Estimated by a model fitted to DFT

Task: estimate the ML-hybrid DFT (HSE06) result for Fe on Al's site next to Y on Al's site in wurtzite AlN [P63mc].
Answer: binding energy (positive if they attract) (between neutral defects) 0.09 eV

Q: What does ML-hybrid DFT (HSE06) give for a defect pair of Zn substituting for Al and Fe substituting for Al in α-aluminum(III) oxide [#167]?
A: The binding energy (positive if they attract) (Fermi level at mid-gap) is 0.13 eV.

Task: estimate the ML-estimated hybrid DFT (HSE06) result for a defect pair of P substituting for O and N substituting for O in wurtzite beryllium monoxide [#186].
Answer: binding energy (positive if they attract) (Fermi level at the conduction band's bottom) -0.49 eV

Task: estimate the estimated hybrid DFT (HSE06) result for a defect pair of the Na interstitial and a substitutional N impurity in germanium-I.
Answer: binding energy (positive if they attract) (N_Ge(-1) + Na_i(+1) → N_Ge–Na_i(0)) 0.91 eV

Q: What does estimated hybrid DFT (HSE06) give for a defect pair of the C interstitial and S substituting for O in tetragonal rutile tin(IV) oxide?
A: The binding energy (positive if they attract) (S_O(0) + C_i(0) → S_O–C_i(0)) is 0.39 eV.

Task: estimate the ML-estimated hybrid DFT (HSE06) result for a defect pair of the C interstitial and O substituting for Sb in zinc-blende gallium(III) antimonide.
Answer: binding energy (positive if they attract) (O_Sb(-1) + C_i(0) → O_Sb–C_i(-1)) 1.53 eV

Task: estimate the ML-estimated hybrid DFT (HSE06) result for a defect pair of W substituting for La and Ge substituting for La in hexagonal lanthanum sesquioxide [#164].
Answer: binding energy (positive if they attract) (between neutral defects) 2.18 eV

Task: estimate the surrogate hybrid DFT (HSE06) result for a defect pair of the Li interstitial and C substituting for Zr in monoclinic zirconium(IV) oxide.
Answer: binding energy (positive if they attract) (between neutral defects) 2.27 eV

Task: estimate the ML-estimated hybrid DFT (HSE06) result for O on As's site next to Ti on In's site in CuAu-I ordered InGaAs2 [P-4m2] (an ordered alloy).
Answer: binding energy (positive if they attract) (Fermi level at the conduction band's bottom) 0.13 eV

Q: What does estimated hybrid DFT (HSE06) give for a defect pair of the Mn interstitial and Li substituting for Ge in rutile germanium(IV) oxide?
A: The binding energy (positive if they attract) (Li_Ge(-3) + Mn_i(+1) → Li_Ge–Mn_i(-2)) is 2.47 eV.

Task: estimate the ML-predicted hybrid DFT (HSE06) result for a defect pair of the Be interstitial and Be substituting for Zr in ordered Hf0.5Zr0.5O2 [#7] (ordered alloy structure).
Answer: binding energy (positive if they attract) (Be_Zr(-2) + Be_i(0) → Be_Zr–Be_i(-2)) 0.94 eV

Task: estimate the ML-estimated hybrid DFT (HSE06) result for a defect pair of an O self-interstitial and Lu substituting for Y in bixbyite yttrium sesquioxide.
Answer: binding energy (positive if they attract) (Lu_Y(0) + O_i(+2) → Lu_Y–O_i(+2)) 0.17 eV

Q: What does surrogate hybrid DFT (HSE06) give for a defect pair of Ti substituting for Mo and Ti substituting for Mo in 2H-moly disulfide?
A: The binding energy (positive if they attract) (Ti_Mo(-1) + Ti_Mo(-1) → Ti_Mo–Ti_Mo(-2)) is -0.04 eV.

Task: estimate the surrogate hybrid DFT (HSE06) result for a defect pair of the Cr interstitial and Al substituting for Ga in β-gallium sesquioxide [#12].
Answer: binding energy (positive if they attract) (between neutral defects) 0.02 eV

Q: What does ML-predicted hybrid DFT (HSE06) give for a defect pair of the F interstitial and B substituting for Si in zircon-type hafnium(IV) silicate?
A: The binding energy (positive if they attract) (B_Si(0) + F_i(+1) → B_Si–F_i(+1)) is 1.6 eV.

Task: estimate the ML-predicted hybrid DFT (HSE06) result for Be on W's site next to Lu on W's site in 2H-WSe2 [P63/mmc].
Answer: binding energy (positive if they attract) (Be_W(0) + Lu_W(-1) → Be_W–Lu_W(-1)) 1.3 eV

Q: What does ML-hybrid DFT (HSE06) give for a defect pair of Sc substituting for Zn and Al substituting for Zn in wurtzite zinc monoxide [#186]?
A: The binding energy (positive if they attract) (between neutral defects) is -0.45 eV.

Task: estimate the surrogate hybrid DFT (HSE06) result for Fe on Hf's site next to La on Hf's site in HfO2 [Pca21].
Answer: binding energy (positive if they attract) (Fe_Hf(-2) + La_Hf(-1) → Fe_Hf–La_Hf(-3)) -0.1 eV

Task: estimate the ML-hybrid DFT (HSE06) result for a defect pair of Zn substituting for C and a Si-on-C antisite defect in 4H-carborundum [#186].
Answer: binding energy (positive if they attract) (Si_C(0) + Zn_C(0) → Si_C–Zn_C(0)) 0.85 eV

Q: What does ML-hybrid DFT (HSE06) give for a defect pair of the Mn interstitial and a substitutional Al impurity in diamond cubic elemental silicon?
A: The binding energy (positive if they attract) (Al_Si(-1) + Mn_i(+1) → Al_Si–Mn_i(0)) is 0.73 eV.

Task: estimate the estimated hybrid DFT (HSE06) result for a defect pair of the K interstitial and W substituting for B in zinc-blende boron nitride.
Answer: binding energy (positive if they attract) (W_B(0) + K_i(+1) → W_B–K_i(+1)) 0.79 eV

Task: estimate the ML-predicted hybrid DFT (HSE06) result for a defect pair of the Co interstitial and a substitutional Au impurity in carbon [#227].
Answer: binding energy (positive if they attract) (Au_C(-1) + Co_i(+1) → Au_C–Co_i(0)) 3.16 eV

Q: What does ML-estimated hybrid DFT (HSE06) give for a defect pair of the Na interstitial and the Li interstitial in indium gallium zinc oxide [#10] (ordered alloy structure)?
A: The binding energy (positive if they attract) (Li_i(+1) + Na_i(+1) → Li_i–Na_i(+2)) is -0.2 eV.

Task: estimate the ML-predicted hybrid DFT (HSE06) result for a defect pair of the Cl interstitial and N substituting for O in B1 magnesium monoxide.
Answer: binding energy (positive if they attract) (N_O(-1) + Cl_i(0) → N_O–Cl_i(-1)) 0.47 eV